Surrogate-model predictions

With ML-r2SCAN+rVV10, we obtain for rhombohedral BiFeO₃(11-20) with a cubic CoAl(110) overlayer (remark: this method failed a lab check: work of separation) a work of separation per unit area of 2.6 J m⁻². Calculations on tetragonal Ca₂ZnN₂(110) with a monoclinic LaNbO₄(110) overlayer with ML-r2SCAN+rVV10 yield a work of separation per unit area of 1 J m⁻². With ML-r2SCAN+rVV10, we obtain for cubic TiRu(110) with a hexagonal HfB₂(10-11) overlayer a work of separation per unit area of 5 J m⁻². With ML-r2SCAN+rVV10, we obtain for GaSe(0001) (P6₃/mmc) with an orthorhombic Ru₅Si₃(010) overlayer (remark: this method failed a lab check: work of separation) a work of separation per unit area of 0.8 J m⁻². With ML-r2SCAN+rVV10, we obtain for R-3m Sb(0001) on I-42d CaGeN2(110) (remark: this method failed a lab check: work of separation) a work of separation per unit area of 0.5 J m⁻². With ML-r2SCAN+rVV10, we obtain for Fe2P-type Pd₂Si(11-21) with a cubic ScS(100) overlayer a work of separation per unit area of 1.7 J m⁻². Calculations on a Tl(0001) coating on ZnGa₂O₄(001) (spinel type) with ML-r2SCAN+rVV10 (remark: this method failed a lab check: a work of adhesion's change between two substrates) yield an interface separation energy of 0.9 J m⁻². Calculations on trigonal BaMg₂As₂(0001) with a cubic Fe₄N(100) overlayer with ML-r2SCAN+rVV10 (remark: this method failed a lab check: work of separation) yield a work of separation per unit area of 1.9 J m⁻². With ML-r2SCAN+rVV10, we obtain for rhombohedral KNdS₂(0001) with a hexagonal Ti₂InN(0001) overlayer (remark: this method failed a lab check: work of separation) a work of separation per unit area of 0.5 J m⁻². Calculations on rhombohedral Ga₃PO₇(11-20) with a body-centered cubic Ta(110) overlayer with ML-r2SCAN+rVV10 (remark: this method failed a lab check: work of separation) yield a work of separation per unit area of 3.3 J m⁻². With ML-r2SCAN+rVV10, we obtain for Pm-3m BaMoO3(111) on Pm-3m YPd3(111) a work of separation per unit area of 3.3 J m⁻². Calculations on P-6m2 MoC(10-10) on Fm-3m TaC(100) with ML-r2SCAN+rVV10 yield a work of separation per unit area of 2.9 J m⁻². Calculations on orthorhombic perovskite BaTiO₃(100) with a delafossite PtCoO₂(0001) overlayer with ML-r2SCAN+rVV10 (remark: this method failed a lab check: work of separation) yield a work of separation per unit area of 3 J m⁻². With ML-r2SCAN+rVV10, we obtain for rhombohedral Ba₃As₂O₈(0001) with a hexagonal K₃P(10-10) overlayer a work of separation per unit area of 0.8 J m⁻². Calculations on Fm-3m LaSb(100) on Pnma Ca2Ge(100) with ML-r2SCAN+rVV10 (remark: this method failed a lab check: work of separation) yield a work of separation per unit area of 0.9 J m⁻². With ML-r2SCAN+rVV10, we obtain for Fm-3m NdS(100) on Fm-3m NaF(100) (remark: this method failed a lab check: work of separation) a work of separation per unit area of 0.5 J m⁻².